{"compound": "Rb6SeTe2", "space_group": "No. 205", "system": "(100)-oriented surface", "method": "ML-r²SCAN+rVV10", "filled surface states above valence top [eV]": 0.261}
{"compound": "magnesium hafnate", "space_group": "No. 62", "system": "(001)-oriented surface", "method": "ML-r2SCAN meta-GGA", "filled surface states above valence top [eV]": 0.261}
{"compound": "BiF7Sr2", "space_group": "No. 14", "system": "(001)-oriented surface", "method": "ML-r2SCAN meta-GGA", "filled surface states above valence top [eV]": 0.205}
{"compound": "GeP4Se7", "space_group": "No. 164", "system": "(10-12)-oriented surface", "method": "ML-r²SCAN+rVV10", "filled surface states above valence top [eV]": 0.142}
{"compound": "Lu6Nd9O35Ta5", "space_group": "No. 63", "system": "(101)-oriented surface", "method": "ML-r2SCAN meta-GGA", "filled surface states above valence top [eV]": 0.387}
{"compound": "Ca2N2At", "space_group": "C2/c", "system": "(001) surface", "method": "ML-r2SCAN meta-GGA", "filled surface states above valence top [eV]": 0.189}
{"compound": "B6Mg6O18RhY", "space_group": "No. 148", "system": "(11-20)-oriented surface", "method": "ML-r2SCAN meta-GGA", "filled surface states above valence top [eV]": 0.461}
{"compound": "La2MoO6", "space_group": "No. 136", "system": "(110)-oriented surface", "method": "ML-r2SCAN meta-GGA", "filled surface states above valence top [eV]": 0.320}
{"compound": "O2RbTl", "space_group": "No. 166", "system": "(01-12)-oriented surface", "method": "ML-r2SCAN meta-GGA", "filled surface states above valence top [eV]": 0.178}
{"compound": "LiMg2AlTeSe3", "space_group": "P-3m1", "system": "(01-11) surface", "method": "ML-r²SCAN+rVV10", "filled surface states above valence top [eV]": 0.264}
{"compound": "BiLaO3", "space_group": "No. 62", "system": "(100)-oriented surface", "method": "ML-r2SCAN meta-GGA", "filled surface states above valence top [eV]": 0.166}
{"compound": "UO2(C2O4)·3H2O", "space_group": "No. 14", "system": "(011)-oriented surface", "method": "ML-r²SCAN+rVV10", "filled surface states above valence top [eV]": 0.61}